a hexagonal Hf(0001)/scheelite CaWO4(101) junction, fit 2 was studied in ML-r2SCAN+rVV10 (remark: this method failed a lab check), where its W_sep equals 1.63 J/m².

Within ML-r2SCAN+rVV10, P-3m1 PtSe2(0001) on Pm-3m SrTiO3(100) (remark: this method failed a lab check) is found to have a W_sep of 0.48 J/m².

Within ML-r2SCAN+rVV10, a cubic RbH(100)/hexagonal MoN(10-10) junction (remark: this method failed a lab check) is found to have a W_sep of 1.12 J/m².

a fcc Co(110)/orthorhombic Ta3N5(001) junction was studied in ML-r2SCAN+rVV10 (remark: this method failed a lab check), where its W_sep equals 2.90 J/m².

an orthorhombic InS(010)/rhombohedral LaAlO3(01-12) junction, fit 3 was studied in ML-r2SCAN+rVV10 (remark: this method failed a lab check), where its W_sep equals 1.36 J/m².

a TiSi2(001) [Cmcm]/orthorhombic Sr2Ta2O7(010) junction was studied in ML-r2SCAN+rVV10 (remark: this method failed a lab check), where its W_sep equals 0.86 J/m².

P63/mmc Ti2AlN(10-10) on Immm CsS(011) was studied in ML-r2SCAN+rVV10 (remark: this method failed a lab check), where its W_sep equals 0.69 J/m².

Within ML-r2SCAN+rVV10, a trigonal CaMg2As2(10-11)/cubic NaF(100) junction (remark: this method failed a lab check) is found to have a W_sep of 0.47 J/m².

Within ML-r2SCAN+rVV10, F-43m ZnTe(110) on P-3m1 CaMg2N2(0001) (remark: this method failed a lab check) is found to have a W_sep of 0.48 J/m².

a cubic MgS(100)/pyrite-type CuS2(100) junction was studied in ML-r2SCAN+rVV10 (remark: this method failed a lab check), where its W_sep equals 0.44 J/m².

Within ML-r2SCAN+rVV10, a cubic Ca3SnO(110)/tetragonal MoSi2(101) junction (remark: this method failed a lab check) is found to have a W_sep of 1.45 J/m².

a bcc Li(110)/cubic BaZrO3(100) junction was studied in ML-r2SCAN+rVV10 (remark: this method failed a lab check), where its W_sep equals 1.33 J/m².